None of the values below was calculated or measured; each is a machine-learned estimate of what the named method would yield. Some random noise has been added.

With exchange and correlation described by surrogate r2SCAN+rVV10, the work of separation after relaxation for Au(001) in contact with ζ-Fe2N-type W2C(101) across an interface containing B at 10.6 atoms per nm² (remark: this method has passed no lab check, and failed one on pairs that react) is 2.1 J/m².
Next is the Sr(111)/C-ended tungsten carbide-type WC(0001) junction incorporating an amount of N equivalent to 0.57 ML (remark: this method has passed no lab check, and failed one on pairs that react), where surrogate r2SCAN+rVV10 puts the interfacial work of separation at 3.39 J/m2.
With the surrogate r2SCAN+rVV10 functional, the relaxed separation work (lower of the values for leaving the impurity on the film or on the substrate) for Ir(001) on Na2O(111) (antifluorite structure) with 7.7e14 S atoms per square centimetre trapped beneath the film (remark: this method failed a lab check: a work of adhesion's change between two substrates) works out to 0.46 J/m2.
For Ca(111) bonded to C-ended WC(0001) (tungsten carbide structure) with Cl impurities at 8.4e14 cm⁻² in between (remark: this method has passed no lab check, and failed one on pairs that react), surrogate r2SCAN+rVV10 gives the relaxed interfacial work of separation as 3.89 J/m2.
For Au(111) on Ta2Si(112) (CuAl2 structure) with a sheet density of 6.9e14 B atoms per cm² between them (remark: not checked against measurements), the relaxed separation work at the surrogate r2SCAN level of theory is 2.54 J/m2.
Method: surrogate r2SCAN+rVV10; property: impurity-modified work of separation; structure: the interface between Cu3Au(111) and rock salt-type MgO(001) containing O at 0.17 monolayer coverage (remark: this method failed a lab check: a work of adhesion's change between two substrates); value: 0.9 J/m².
Checked the surrogate r2SCAN relaxed film-substrate work of separation for the CuZn(110)/K2NiF4-type Sr2TiO4(001) junction incorporating 1.3e15 atoms/cm² of Cl (remark: not checked against measurements) and got 0.3 J/m2.
Surrogate r2SCAN+rVV10 predicts the work of separation (relaxed separated slabs minus the joined interface, per unit area, with the impurity on its preferred side) for a film of Cu(111) on rutile-type MgF2(110) with P at an areal density of 6.7 nm^-2 at the interface (remark: this method failed a lab check: a work of adhesion's change between two substrates) to be 0.47 J/m2.
Next is a layer of Ti(0001) on a substrate of rutile-type SnO2(110) with O at 0.17 monolayer coverage sandwiched between them (remark: this method failed a lab check: a work of adhesion's change between two substrates), where surrogate r2SCAN+rVV10 puts the separation energy per unit area (after relaxation, impurity kept on the side that minimizes the energy) at 5.8 J/m2.
Applied to an interface holding O at a coverage of 3/4 ML between Mo(110) and LaOCl(001) (matlockite structure) (remark: not checked against measurements), surrogate r2SCAN gives the interfacial work of separation (both surfaces relaxed, impurity retained by the one that binds it more strongly) as about 0.21 J/m2.
Going by surrogate r2SCAN, the impurity-modified work of separation for the Zn(0001)/Ti-ended 211 MAX-type Ti2AlC(0001) boundary decorated with 7.1e14 Cl atoms per square centimetre (remark: not checked against measurements) should be 0.1 J/m².
[surrogate r2SCAN+rVV10] The film-substrate work of separation (including relaxation, with the impurity remaining on the surface where it is more stable) for a layer of Au(111) on a substrate of Mo-ended Mo3Si(001) (A15 structure) with S impurities at 6.3e14 cm⁻² sandwiched between them (remark: this method has passed no lab check, and failed one on pairs that react) is 0.4 J/m2.
